# Predictions of a model fitted to DFT for possibly hypothetical materials (not calculations)

We ran ML-r²SCAN on HoTa7O19 (P6_322) and found that its effective mass of a hole (m*h) is 4.3 m_0.

We ran ML-r²SCAN on RbNaZrO3 (C2/c) and found that its electron band mass is 0.57 m_0.

We ran ML-r²SCAN on SrCo2Ge2(301) surface (I4/mmm) and found that its oxygen adsorption energy calculated with the r²SCAN functional is -0.73 eV.

When amorphous Si45Al28La27 oxynitride with 11% N is calculated with an ML model of a learned potential, the ρ is 3.80 g cm⁻³.

We ran ML-r²SCAN on the Au3In/GaN(000-1) metal-semiconductor junction and found that its specific interface energy γi is 1.00 J m⁻².

We ran ML-r²SCAN on GaNb on amorphous Al2O3 (remark: a learned potential made the glass; this method failed a lab check) and found that its effective work function is 4.17 eV.

When amorphous Si29La28Al23Cu20 oxynitride with 50% N is calculated with ML-r²SCAN+rVV10 (remark: a learned potential made the glass), the modulus of elasticity in tension is 112 GPa.

When LuCrO4 (P-1) is calculated with ML-r²SCAN+U, the K0 is 121 GPa.

We ran ML-HSE06 on a native N interstitial in C2N2 (Pa-3) (remark: further charges may be stable) and found that its (0/−) level relative to the valence band maximum is 4.07 eV.

When KAg2CuTe2 (C2/m) is calculated with ML-r²SCAN+rVV10, the effective mass of a hole (m*h) is 0.38 m_0.

When a dilute Rh solute in Y (Im-3m) is calculated with ML-r²SCAN, the ΔH_sol (elemental solute reference) is -1.02 eV.

We ran ML-r²SCAN on Be3V5SiGe3(11-23) surface (R3m) and found that its work function φ is 4.41 eV.

When ScAs (F-43m) is calculated with ML-HSEsol, the high-frequency relative permittivity is 7.07.

When amorphous (SiO2)0.85(MgO)0.09(TiO2)0.06 is calculated with ML-r²SCAN (remark: a learned potential made the glass), the energy of formation is -2.92 eV per atom.

We ran ML-r²SCAN+rVV10 with HSE06 band edges on a Zn antisite on the Sn site in BaZnSnSe4 (Fdd2) (at the chemical potential limit most favorable to the defect) (remark: further charges may be stable) and found that its defect formation energy at mid-gap is 1.13 eV.

We ran ML-r²SCAN+U on BiMnTeO6 (Cc) and found that its electron band mass is 2.58 m_0.